Machine-learning estimates, not calculations

Q: What does surrogate r2SCAN+rVV10 give for Pm-3m YAg(110) on Fm-3m BaTe(100) (remark: this method failed a lab check: work of separation)?
A: The W_sep is 0.81 J m-2.

Q: What does surrogate r2SCAN+rVV10 give for Fm-3m InTe(100) on I-42d ZnSnSb2(110) (remark: this method failed a lab check: work of separation)?
A: The W_sep is 0.56 J m-2.

Task: estimate the surrogate r2SCAN+rVV10 result for P6₃/m Si₃N₄ (101̄0) with a R3̄m TlSbTe₂ (0001) overlayer.
Answer: W_sep 0.56 J m-2

Q: What does surrogate r2SCAN+rVV10 give for Pn3̄m SiC₂N₄ (100) with a Fm3̄m TaN (100) overlayer (remark: this method failed a lab check: work of separation)?
A: The W_sep is 1.58 J m-2.

Q: What does surrogate r2SCAN+rVV10 give for P3̄m1 CaCd₂As₂ (0001) with a R3̄m PtTe (0001) overlayer (remark: this method failed a lab check: work of separation)?
A: The W_sep is 0.56 J m-2.

Q: What does surrogate r2SCAN+rVV10 give for Pm3̄m LuMg (110) with a R3̄m PdCoO₂ (011̄2) overlayer?
A: The W_sep is 3.8 J m-2.

Q: What does surrogate r2SCAN+rVV10 give for 6H SiC (0001)B with a P6₃/mmc Ti₂GaC (0001) overlayer (remark: this method failed a lab check: work of separation)?
A: The W_sep is 6.44 J m-2.

Q: What does surrogate r2SCAN+rVV10 give for Pmmn RuB₂ (100) with a R3̄c Zr₃O (101̄1) overlayer?
A: The W_sep is 4.27 J m-2.